Machine-learned estimates follow: all values approximate what the named method would give, and none is a calculation or measurement. Some random noise has been added.

In estimated r2SCAN+rVV10, the work of separation (relaxed separated slabs minus the joined interface, per unit area, with the impurity on its preferred side) associated with the Ir (111)/RuO₂ (110) interface with 1.0e15 sulfur atoms per square centimetre (remark: this method has passed no lab check, and failed one on pairs that react) is 0.54 J/m^2.
For reference, the estimated HSE06 hybrid DFT pair binding energy for a pair of adjacent defects in monolayer WSe₂ comprising the sodium-on-W substitution and an adsorbed copper atom (remark: all defects neutral) is 1.8 eV.
For As_C-O_C in 3C-silicon carbide, the estimated HSE06 hybrid DFT binding energy E_b (neutral defects, isolated defects minus complex) is 0.33 eV.
We consider Mn(Ge)–N(Ge) in zincblende Si0.5Ge0.5 (ordered arrangement of the alloy atoms), for which the estimated HSE06 hybrid DFT pairing energy (neutral pair from neutral constituents, > 0 is attractive) is 1.71 eV.
With estimated r2SCAN meta-GGA, the minimum segregation energy (interface minus semiconductor interior, at the most favourable site) for ErSi (CrB type) on Ge (110) with a single indium atom replacing Ge at the interface (remark: an idealized interface) is about -0.7 eV.
